Neither calculated nor measured, every value below is a machine-learned model's estimate of what the named method would find. Some random noise has been added.

The surrogate hybrid DFT (HSE06) E_bind (positive if bound) for neutral pair from neutral constituents for vanadium on Si's site next to interstitial N in diamond cubic Si (Fd-3m) is 2.71 eV.
With surrogate hybrid DFT (HSE06), the pairing energy (neutral pair from neutral constituents, positive means attraction) for the As_Ge-Cl_i associate in α-Ge is 0.4 eV.
For the attachment energy (one extra neutral interstitial joining a neutral cluster, positive if bound) of diamond-cubic Ge (Fd-3m) containing a single N interstitial attached to the GaV cluster, surrogate hybrid DFT (HSE06) yields 3.8 eV.
The surrogate hybrid DFT (HSE06) prediction for the complex binding energy (positive means attraction) for neutral defects of a Pd–vacancy defect pair (Pd(i)–V(Si)) in Si is about 3.7 eV.
When interstitial Co next to interstitial Pt in zinc-blende SiGe (F-43m, an ordered alloy) is treated with surrogate hybrid DFT (HSE06), the binding energy E$_{b}$ for neutral defects (isolated defects minus complex) is about 0.8 eV.
We report the surrogate hybrid DFT (HSE06) overall binding energy for the dopant-decorated vacancy Te2Bi2V in diamond-cubic germanium (Fd-3m, No. 227) (remark: all defects neutral) as about 7.6 eV.
Result for the Mn-P pair (Mn_i–P_Ge) in zinc-blende Si0.5Ge0.5 (F-43m, ordered alloy phase), surrogate hybrid DFT (HSE06) level, association energy (neutral defects, energy released on pairing): 0.6 eV.
